Estimates for ideal, clean interfaces

We ran surrogate r²SCAN+rVV10 on P6/mmm MgB2(10-11) on Cmcm Hf3AlN(021) and found that its ideal work of separation (W$_{sep}$) is 3.66 J m⁻².
When P4/nmm BaHfN2(001) on P63mc GaN(10-10) is calculated with surrogate r²SCAN+rVV10, the ideal work of separation (W$_{sep}$) is 0.92 J m⁻².
We ran surrogate r²SCAN+rVV10 on tetragonal MnPd(110)/cubic CoGa(110) and found that its ideal work of separation (W$_{sep}$) is 3.33 J m⁻².
We ran surrogate r²SCAN+rVV10 on tetragonal BaMoO$_{4}$(112)/cubic BN(110) and found that its ideal work of separation (W$_{sep}$) is 1.06 J m⁻².
We ran surrogate r²SCAN+rVV10 on trigonal TiS$_{2}$(0001)/hexagonal BeO(10$\bar{1}$0) and found that its ideal work of separation (W$_{sep}$) is 0.34 J m⁻².
We ran surrogate r²SCAN+rVV10 on CrB-type NiB(110)/fcc Pd(100) and found that its ideal work of separation (W$_{sep}$) is 3.65 J m⁻².
When Tl(0001) on RuO2(110) (rutile structure) is calculated with surrogate r²SCAN+rVV10 (remark: this method has passed no lab check, and failed one on pairs that react), the separation work is 1.36 J m⁻².
When orthorhombic CsCuO(100)/cubic Ca$_{3}$BiN(100) is calculated with surrogate r²SCAN+rVV10, the ideal work of separation (W$_{sep}$) is 0.94 J m⁻².
When cubic Nb$_{3}$Sn(100)/tetragonal Nb$_{3}$Si(100) is calculated with surrogate r²SCAN+rVV10, the ideal work of separation (W$_{sep}$) is 4.76 J m⁻².
When hexagonal Ru(10$\bar{1}$0)/cubic ScF$_{3}$(110) is calculated with surrogate r²SCAN+rVV10 (remark: this method failed a lab check: work of separation), the ideal work of separation (W$_{sep}$) is 0.67 J m⁻².
When Fm-3m LaS(100) on Ibam Ba2ZnAs2(010) is calculated with surrogate r²SCAN+rVV10 (remark: this method failed a lab check: work of separation), the ideal work of separation (W$_{sep}$) is 0.58 J m⁻².
When I41/a BaMoO4(001) on P4/nmm AgLaOS(102) is calculated with surrogate r²SCAN+rVV10, the ideal work of separation (W$_{sep}$) is 0.86 J m⁻².